Machine-learning estimates, not calculations

When the (Zn_Si–Naᵢ) defect complex in diamond cubic Si [Fd3̄m, cubic] is calculated with ML-HSE06, the binding energy (positive if they attract) (between neutral defects) is 1.58 eV.
When the (Si_O–Nᵢ) defect complex in HfO₂ [Pca2₁, orthorhombic] is calculated with surrogate HSE06, the binding energy (positive if they attract) (Si_O(+4) + N_i(-1) → Si_O–N_i(+3)) is 2.96 eV.
When the (Ag_Si–Kᵢ) defect complex in low quartz (SiO₂) is calculated with estimated HSE06, the binding energy (positive if they attract) (between neutral defects) is 7.9 eV.
We ran estimated HSE06 on Ge on Al's site next to Se on O's site in alpha-Al2O3 [R-3c] and found that its binding energy (positive if they attract) (Fermi level at mid-gap) is 0.5 eV.
We ran ML-predicted HSE06 on the (Cu_Zr–N_O) defect complex in monoclinic ZrO₂ and found that its binding energy (positive if they attract) (between neutral defects) is 3.54 eV.
When the (F_N–Sn_Ga) defect complex in wurtzite GaN is calculated with ML-estimated HSE06, the binding energy (positive if they attract) (between neutral defects) is 1.11 eV.
We ran ML-predicted HSE06 on the (Ag_Si–Ge_Si) defect complex in 3C-SiC [F4̄3m, cubic] and found that its binding energy (positive if they attract) (Ag_Si(+1) + Ge_Si(0) → Ag_Si–Ge_Si(+1)) is -0.12 eV.